Ir2O9Se3 in P21/c, vacant oxygen site (Va_O) | ML-hybrid DFT (HSE06) (remark: further charges may be stable) | (+/0) thermodynamic transition level above the valence band edge 0.58 eV
(100)-oriented AsNaS3Se surface in P1 | ML-r2SCAN+rVV10 | γ_surf 0.23 J m-2
potassium neodymium zinc sulfide KNdZnS3 in Cmcm, (011) face, from the bulk band edges | ML-hybrid DFT (HSE06) (remark: 4f levels left out) | ionization potential 6.35 eV
Tl5Se2I in I4/mcm, (112) surface | ML-r2SCAN+rVV10 | γ_surf 0.31 J m-2
amorphous B96Ni4 oxide | ML-r2SCAN with HSE06's shift (remark: a learned potential made the glass; this method failed a lab check) | predicted Tauc optical gap 6.72 eV
Ba4SiAs4 in P21212, at 300 K | ML-r2SCAN+rVV10 | lattice thermal conductivity κ_pure of isotopically pure material 1.15 W/(m·K)
(312)-oriented Ge2SiTi9 surface in I4/mcm | ML-DFT-PBEsol | electron work function 3.83 eV
ordered Ga1.75Al0.25O3 in P-1, antisite gallium on the aluminum sublattice (Ga_Al), defect formation energy minimized over growth conditions | ML-r2SCAN with HSE06 band edges (remark: further charges may be stable) | formation energy with the Fermi level at midgap 0.03 eV